Rough figures, taken from calculations and perturbed at random

With approximate HSE06, we obtain for Al on Zr's site next to Y on Zr's site in HfZrO4 (Pc) (an ordered alloy) (remark: the host may rearrange around Al_Zr–Y_Zr(+1); the host may rearrange around Al_Zr(+1); the host may rearrange around Y_Zr(+1)) a binding energy of the complex (positive if bound) for Fermi level at the host's own trapped hole's level of 0.87 eV.

Calculations on a pair made of a Ge substitutional on Si and a P substitutional on Si (Ge_Si–P_Si) in 4H-silicon carbide with approximate HSE06 yield a binding energy of the complex (positive if bound) for Ge_Si[0] + P_Si[1+] ⇌ (Ge_Si-P_Si)[1+] of 0.24 eV.

Calculations on a pair made of a Sn substitutional on Hf and H at an interstitial site (Sn_Hf–H_i) in m-hafnium oxide with approximate HSE06 yield a binding energy of the complex (positive if bound) for Sn_Hf[0] + H_i[1-] ⇌ (Sn_Hf-H_i)[1-] of 0.14 eV.

Calculations on a pair made of a Mg substitutional on Ga and the Ga vacancy (Mg_Ga–V_Ga) in β-gallium oxide (C2/m, monoclinic) with approximate HSE06 (remark: Mg_Ga–v_Ga(+2) can rearrange into a lower defect; the host may rearrange around Mg_Ga–v_Ga(+2); Mg_Ga–v_Ga can rearrange into a lower defect; v_Ga(+1) can rearrange into a lower defect; the host may rearrange around v_Ga(+1); v_Ga can rearrange into a lower defect) yield a binding energy of the complex (positive if bound) for Mg_Ga[1+] + V_Ga[1+] ⇌ (Mg_Ga-V_Ga)[2+] of 0.33 eV.